Machine-learning estimates, not calculations

compound  method  remark  work of separation [J/m²]
Imma BaAg2(112) on Fd-3m YIr2(110)  ML-r2SCAN+rVV10  -  2.51
Fddd TiSi2(010) on Fm-3m NaH(100)  ML-r2SCAN+rVV10  this method failed a lab check: work of separation  0.7
hexagonal WSe₂ (0001) covered by cubic Tm₂O₃ (110)  ML-r2SCAN+rVV10  -  0.43
Fm-3m Pb(110) on P-6m2 TaN(11-20)  ML-r2SCAN+rVV10  -  2.08